Machine-learning estimates for possibly hypothetical materials (not simulated directly)

Ag1 Al31 I1 P31 [R3m, no. 160] by ML-HSE06 → estimated band gap 1.93 eV
Bi2 Cd1 S3 Se1 Si1 [Cm, no. 8] by ML-GW (G0W0 from r2SCAN) → estimated band gap 0.83 eV
K2 Si1 Te4 Zn1 [I4̄2m, no. 121] by ML-DD-r2SCANH with spin-orbit coupling → estimated band gap 1.93 eV
Ag1 Al1 Mn1 O4 [Pmmn, no. 59] by ML-HSE06 → estimated band gap 2.47 eV
Cr1 Rh2 S8 Zr1 [P2/m, no. 10] by ML-HSE06 → estimated band gap 0.00 eV
Li2MnWO6 [P1] by ML-HSE06 → estimated band gap 2.62 eV
Ag2 Cd1 S4 Sn1 [C222₁, no. 20] by ML-HSE06 → estimated band gap 1.44 eV
K2 Li1 Na1 S2 [Ibam, no. 72] by ML-DD-RSH-CAM with spin-orbit coupling → estimated band gap 5.36 eV
CrNO3 [P31] by ML-HSE06 → estimated band gap 3.69 eV
Li2 S3 Sb1 [P1̄, no. 2] by an ML model of an optimally tuned hybrid with spin-orbit coupling → estimated band gap 3.18 eV
Cl6 K1 Na1 Pu1 [P3̄1c, no. 163] by ML-HSE06 → estimated band gap 2.82 eV
C3 O7 Pb1 [P2₁/m, no. 11] by an ML model of an optimally tuned hybrid with spin-orbit coupling → estimated band gap 6.28 eV